# Approximate values from a learned model for real and hypothetical materials

an ML model of the study of adsorption in HSE06 (starting from r²SCAN's structures) run on ThTaNi4 intermetallic (F-43m), (111) facet finished: adsorption energy of H by HSE06 = -0.97 eV
ML-r2SCAN meta-GGA run on AlAsO3(010) (Pnma) finished: surface energy = 0.30 J/m²
ML-r2SCAN meta-GGA run on MgMnSb3 (Pbcm), (111) surface finished: surface energy = 0.48 J/m²
ML-r²SCAN+rVV10 run on Ni2P2Se3S3 (P1) finished: predicted band gap = 1.26 eV
ML-r²SCAN+rVV10 run on amorphous Ni57Hf39B4 oxide (remark: a learned potential made the glass) finished: density = 7.72 g/cm³
ML-r2SCAN meta-GGA run on Al6Zn27Cu10Ag5 (I4/m) finished: phonon-limited resistivity at 300 K = 12.0 μΩ cm
ML-HSE06 hybrid DFT run on NaRb2KCsBr7 (I4/mmm) finished: predicted band gap = 2.47 eV
ML-HSE06 hybrid DFT run on cobalt scandium oxide (Co3ScO6) (C2/m) finished: predicted band gap = 3.80 eV